Estimates for ideal, clean interfaces

Compound	Functional	Remark	Ideal work of separation [J/m2]
P4/mmm NbIr(110) on Pbcn Mo2C(010)	ML-estimated r2SCAN+rVV10	-	4.99
Pm-3m CuAu<sub>3</sub> (100)/F-43m ZnSe (100)	ML-estimated r2SCAN+rVV10	this method failed a lab check: work of separation	1.41
Pm-3m LaCd (110)/P4/nmm ThOS (001)	ML-estimated r2SCAN+rVV10	this method failed a lab check: work of separation	1.24
Fe(110) on MoSi2(101) (molybdenum disilicide structure)	ML-estimated r2SCAN+rVV10	this method has passed no lab check, and failed one on pairs that react	4.13
Pm-3m CuAu<sub>3</sub> (110)/Fm-3m Cu (111)	ML-estimated r2SCAN+rVV10	-	2.72
P6<sub>3</sub>/mmc Ti (0001)/C2/m Pt<sub>3</sub>Si (10-1)	ML-estimated r2SCAN+rVV10	-	5.1
Pm-3m NiAl (110)/P-6m2 MoP (10-10)	ML-estimated r2SCAN+rVV10	-	2.52
Pm-3m HfIr<sub>3</sub> (100)/P6/mmm LaZn<sub>5</sub> (0001)	ML-estimated r2SCAN+rVV10	-	4.69